Estimated by a model fitted to DFT

[estimated HSE06] wurtzite GaN, Zn_Ga substitutional defect next to substitutional Ba on the Ga site (remark: shallow levels aren't counted): ε(+1/0) − E_V = 0.26 eV
[surrogate HSE06] 4H-SiC [P63mc], Ti substituting for C next to substitutional Te on the Si site: fixed-charge binding energy (q = +2) = 0.85 eV
[surrogate HSE06] α-Al2O3, nearest-neighbor pair of a Na_i interstitial and carbon substituting for aluminum: pair binding energy at total charge -4 = 4.17 eV
[estimated HSE06] ferroelectric orthorhombic HfO2, Y_Hf-Cr_i complex: binding energy (attraction positive) for Y_Hf(-1) + Cr_i(-3) → Y_Hf–Cr_i(-4) = -0.09 eV
[ML-predicted HSE06] w-AlN, Cl_N-S_N pair: energy released by the reaction Cl_N(0) + S_N(+1) → Cl_N–S_N(+1) = 0.18 eV
[surrogate HSE06] HfZrO4 [Pc], Ti at a site normally held by Hf as a nearest neighbour of one Mn atom in an interstitial position, an ordered alloy: charge-neutral pair binding energy = 0.79 eV
[surrogate HSE06] monoclinic ZrO2, Ta_Zr substitutional defect next to substitutional Ba on the Zr site (remark: shallow levels aren't counted): transition level above valence band (+1/-1) = 1.43 eV
[surrogate HSE06] silicon, nearest-neighbour pair of a single Mg atom replacing Si and O substituting for Si: fixed-charge binding energy (q = -1) = 2.76 eV